Q: What does ML-HSE06 + SOC give for In0.5625Ga0.4375As0.75Sb0.25/AlAs0.5625Sb0.4375 on Al0.9375Ga0.0625As(001) (remark: this method failed a lab check)?
A: The electron barrier from the first layer into the second is 0.40 eV.

Q: What does ML-HSE06 + SOC give for the Si₀.₉₀₆₂₅Ge₀.₀₉₃₇₅/Si₀.₈₄₃₇₅Ge₀.₁₅₆₂₅ heterojunction, pseudomorphic on Si₀.₇₁₈₇₅Ge₀.₂₈₁₂₅(001) (remark: this method failed a lab check)?
A: The electron barrier from the first layer into the second is 0.06 eV.

Q: What does ML-HSE06 + SOC give for the CdS₀.₃₁₂₅Se₀.₆₂₅Te₀.₀₆₂₅/In₀.₆₈₇₅Al₀.₃₁₂₅As₀.₈₇₅Sb₀.₁₂₅ heterojunction, pseudomorphic on InP(001) (remark: this method failed a lab check)?
A: The electron barrier from the first layer into the second is 0.29 eV.

Task: estimate the ML-HSE06 + SOC result for the AlAs₀.₂₅P₀.₆₈₇₅Sb₀.₀₆₂₅/gallium arsenide heterojunction, pseudomorphic on GaAs(001) (remark: this method failed a lab check).
Answer: electron barrier from the first layer into the second 0.22 eV

Q: What does ML-HSE06 + SOC give for the In₀.₁₈₇₅Al₀.₀₆₂₅Ga₀.₇₅As/In₀.₄₃₇₅Ga₀.₅₆₂₅As₀.₃₁₂₅P₀.₆₈₇₅ heterojunction, pseudomorphic on GaAs(001) (remark: this method failed a lab check)?
A: The electron barrier from the first layer into the second is 0.16 eV.

Task: estimate the ML-HSE06 + SOC result for the In₀.₈₇₅Al₀.₁₂₅As/In₀.₇₅Al₀.₂₅As heterojunction, pseudomorphic on GaSb(110) (remark: this method failed a lab check).
Answer: electron barrier from the first layer into the second 0.11 eV

Q: What does ML-HSE06 + SOC give for In0.125Al0.875P/Al0.25Ga0.75As on Ge(110) (remark: this method failed a lab check)?
A: The electron barrier from the first layer into the second is 0.26 eV.

Q: What does ML-HSE06 + SOC give for Al0.75Ga0.25As0.5625Sb0.4375/In0.6875Al0.125Ga0.1875P on AlAs0.3125P0.6875(001) (remark: this method failed a lab check)?
A: The electron barrier from the first layer into the second is 0.16 eV.

Q: What does ML-HSE06 + SOC give for the AlAs₀.₆₈₇₅P₀.₃₁₂₅/Zn₀.₈₁₂₅Cd₀.₁₈₇₅S₀.₇₅Te₀.₂₅ heterojunction, pseudomorphic on GaAs(110) (remark: this method failed a lab check)?
A: The electron barrier from the first layer into the second is -0.21 eV.

Task: estimate the ML-HSE06 + SOC result for the GaAs₀.₁₈₇₅Sb₀.₈₁₂₅/In₀.₁₈₇₅Al₀.₆₈₇₅Ga₀.₁₂₅As₀.₁₂₅Sb₀.₈₇₅ heterojunction, pseudomorphic on GaSb(001) (remark: this method failed a lab check).
Answer: electron barrier from the first layer into the second 0.69 eV

Q: What does ML-HSE06 + SOC give for the In₀.₂₅Ga₀.₇₅P/Zn₀.₁₂₅Hg₀.₈₇₅Se heterojunction, pseudomorphic on Zn₀.₃₇₅Cd₀.₆₂₅Se(001) (remark: this method failed a lab check)?
A: The electron barrier from the first layer into the second is -1.20 eV.

Q: What does ML-HSE06 + SOC give for the In₀.₅₆₂₅Al₀.₄₃₇₅As₀.₇₅Sb₀.₂₅/AlAs₀.₄₃₇₅Sb₀.₅₆₂₅ heterojunction, pseudomorphic on InP(001) (remark: this method failed a lab check)?
A: The electron barrier from the first layer into the second is 0.42 eV.

Q: What does ML-HSE06 + SOC give for the In₀.₅Ga₀.₅As/In₀.₉₃₇₅Al₀.₀₆₂₅P heterojunction, pseudomorphic on GaSb(001) (remark: this method failed a lab check)?
A: The electron barrier from the first layer into the second is 0.46 eV.

Q: What does ML-HSE06 + SOC give for the InAs₀.₀₆₂₅P₀.₉₃₇₅/GaAs₀.₈₇₅P₀.₁₂₅ heterojunction, pseudomorphic on In₀.₅₆₂₅Al₀.₄₃₇₅As(110) (remark: this method failed a lab check)?
A: The electron barrier from the first layer into the second is -0.25 eV.

Task: estimate the ML-HSE06 + SOC result for GaAs0.1875Sb0.8125/In0.0625Al0.75Ga0.1875Sb on InP(110) (remark: this method failed a lab check).
Answer: electron barrier from the first layer into the second -0.01 eV

Task: estimate the ML-HSE06 + SOC result for Ge/GaAs0.3125P0.4375Sb0.25 on GaAs(001) (remark: this method failed a lab check).
Answer: electron barrier from the first layer into the second 0.26 eV

Task: estimate the ML-HSE06 + SOC result for the In₀.₆₈₇₅Al₀.₃₁₂₅P/In₀.₆₂₅Ga₀.₃₇₅P heterojunction, pseudomorphic on MgSe(110) (remark: this method failed a lab check).
Answer: electron barrier from the first layer into the second -0.31 eV

Task: estimate the ML-HSE06 + SOC result for the In₀.₆₈₇₅Al₀.₁₂₅Ga₀.₁₈₇₅As₀.₈₇₅Sb₀.₁₂₅/AlAs₀.₁₈₇₅Sb₀.₈₁₂₅ heterojunction, pseudomorphic on AlSb(110) (remark: this method failed a lab check).
Answer: electron barrier from the first layer into the second 1.33 eV

Q: What does ML-HSE06 + SOC give for Al0.4375Ga0.5625As/ZnS0.5Se0.5 on GaAs(001) (remark: this method failed a lab check)?
A: The electron barrier from the first layer into the second is -0.28 eV.

Task: estimate the ML-HSE06 + SOC result for the In₀.₅₆₂₅Ga₀.₄₃₇₅As₀.₃₇₅P₀.₆₂₅/In₀.₂₅Al₀.₇₅As₀.₅Sb₀.₅ heterojunction, pseudomorphic on InP(001) (remark: this method failed a lab check).
Answer: electron barrier from the first layer into the second 0.70 eV

Task: estimate the ML-HSE06 + SOC result for the In₀.₅Al₀.₅P/In₀.₁₈₇₅Ga₀.₈₁₂₅As heterojunction, pseudomorphic on Ge(110) (remark: this method failed a lab check).
Answer: electron barrier from the first layer into the second -0.29 eV

Task: estimate the ML-HSE06 + SOC result for the In₀.₇₅Ga₀.₂₅As₀.₀₆₂₅P₀.₉₃₇₅/In₀.₆₈₇₅Al₀.₃₁₂₅As₀.₆₈₇₅P₀.₃₁₂₅ heterojunction, pseudomorphic on InP(001) (remark: this method failed a lab check).
Answer: electron barrier from the first layer into the second 0.08 eV

Q: What does ML-HSE06 + SOC give for GaAs/In0.125Al0.875As on In0.375Al0.625As(001) (remark: this method failed a lab check)?
A: The electron barrier from the first layer into the second is 0.41 eV.

Task: estimate the ML-HSE06 + SOC result for the indium arsenide/zinc selenide heterojunction, pseudomorphic on In₀.₆₈₇₅Ga₀.₃₁₂₅As(001) (remark: this method failed a lab check).
Answer: electron barrier from the first layer into the second 0.74 eV

Q: What does ML-HSE06 + SOC give for the ZnS₀.₃₁₂₅Se₀.₆₈₇₅/AlAs₀.₃₇₅Sb₀.₆₂₅ heterojunction, pseudomorphic on GaSb(001) (remark: this method failed a lab check)?
A: The electron barrier from the first layer into the second is 0.70 eV.

Q: What does ML-HSE06 + SOC give for In0.3125Al0.6875As0.9375P0.0625/In0.125Al0.0625Ga0.8125As0.0625Sb0.9375 on GaSb(001) (remark: this method failed a lab check)?
A: The electron barrier from the first layer into the second is 0.03 eV.

Task: estimate the ML-HSE06 + SOC result for the In₀.₃₁₂₅Ga₀.₆₈₇₅Sb/indium antimonide heterojunction, pseudomorphic on In₀.₅Al₀.₅Sb(110) (remark: this method failed a lab check).
Answer: electron barrier from the first layer into the second 0.22 eV

Q: What does ML-HSE06 + SOC give for the Zn₀.₃₁₂₅Cd₀.₆₈₇₅S₀.₆₈₇₅Te₀.₃₁₂₅/In₀.₈₁₂₅Al₀.₁₈₇₅As heterojunction, pseudomorphic on In₀.₉₃₇₅Ga₀.₀₆₂₅As(110) (remark: this method failed a lab check)?
A: The electron barrier from the first layer into the second is -0.18 eV.

Task: estimate the ML-HSE06 + SOC result for Si0.625Ge0.3125Sn0.0625/Si0.46875Ge0.53125 on Si(110) (remark: this method failed a lab check).
Answer: electron barrier from the first layer into the second 0.16 eV

Q: What does ML-HSE06 + SOC give for In0.5Ga0.5As/Zn0.8125Mg0.1875S0.375Se0.625 on InP(001) (remark: this method failed a lab check)?
A: The electron barrier from the first layer into the second is 0.65 eV.

Task: estimate the ML-HSE06 + SOC result for Si0.5Ge0.5/Si0.625Ge0.375 on GaAs(110) (remark: this method failed a lab check).
Answer: electron barrier from the first layer into the second -0.09 eV

Task: estimate the ML-HSE06 + SOC result for the In₀.₄₃₇₅Al₀.₁₈₇₅Ga₀.₃₇₅As₀.₂₅P₀.₇₅/In₀.₁₂₅Al₀.₈₇₅As₀.₇₅P₀.₂₅ heterojunction, pseudomorphic on GaAs(110) (remark: this method failed a lab check).
Answer: electron barrier from the first layer into the second -0.14 eV